Estimates, from a fitted model

Columns: ML-estimated band gap [electron volts]; ML-estimated T_m [K]; ML-estimated mean atomic volume [Å³]; ML-estimated coefficient of linear thermal expansion [×10⁻⁶ K⁻¹]; ML-estimated polycrystalline shear modulus [GPa]
CdC0.6Si0.4O3, 4.7 1394 11.37 11.2 39.8
CrS7IF6, 1.9 469 21.0 25.9 7.6
K3Cr2P3S11.9Se0.1, 1.5 972 24.6 21.4 11.1
P-3m1 RbNb3S2O12, 3.4 1152 14.84 14.6 31.0
In0.4Ga0.6As0.11P0.89, 1.9 1313 22.5 5.5 42.7
MnSbO2Cl, 3.0 1024 17.63 13.2 22.2
Cd12Ge17(Al4O29)2, 4.3 1584 11.31 6.3 62
CaBiO2Br, 3.4 1320 20.1 16.4 21.6
barium indium phosphide (Ba3In2P4), 1.3 1451 29.7 11.9 24.6
SrCeS0.09Te2.91, 1.1 1476 34.5 14.2 18.5
praseodymium vanadium cobalt oxide (PrV2CoO8) (I4_1/amd, tetragonal), 1.7 1577 13.20 6.1 40.7
WPb0.3Fe0.7S3, 0.76 1414 18.80 10.3 34.5
Fe2GeSe4, 0.58 1104 21.4 15.0 21.1
Bi2.7Sb0.3Te4Cl5O10, 3.1 855 19.04 17.7 18.0